Machine-learning estimates, not calculations

{"compound": "Re(0001) on LiAlO2(100)", "method": "estimated r2SCAN+rVV10", "remark": "this method failed a lab check: a work of adhesion's change between two substrates", "work of separation (WoS) [J/m^2]": 0.68}
{"compound": "Pm-3m PrCd(100) on P-3m1 BaMg2As2(10-11)", "method": "estimated r2SCAN+rVV10", "remark": "this method failed a lab check: work of separation", "work of interfacial separation [J/m^2]": 1.17}
{"compound": "Al(100) on TiW(111) [bcc (111)]", "method": "estimated r2SCAN+rVV10", "work of interfacial separation [J/m^2]": 4}
{"compound": "TiC(100) on PrPt2(110)", "method": "estimated r2SCAN+rVV10", "work of interfacial separation [J/m^2]": 2.65}